Output of a DFT surrogate for possibly hypothetical materials (not first-principles results)

When amorphous Sn50Al40In10 oxide is calculated with ML-r2SCAN+rVV10 (remark: a learned potential made the glass), the Young's modulus is 143 GPa.